Estimates for ideal, clean interfaces

Formula; Method; Remark; Work of separation [J/m²]
Ir (111) deposited on MoN (10−10); ML-estimated r2SCAN+rVV10; this method has passed no lab check, and failed one on pairs that react; 3.05
film of cubic Laves phase HfMo2 (110) on monoclinic Cu2SnS3 (010); ML-estimated r2SCAN+rVV10; this method failed a lab check: work of separation; 3.64